Surrogate-model predictions

ML-predicted r2SCAN+rVV10 predicts that Cmcm TiSi2(010) on P-3m1 La2O2S(01-11) (remark: this method failed a lab check: work of separation) has an interface separation energy of 1.2 J/m2.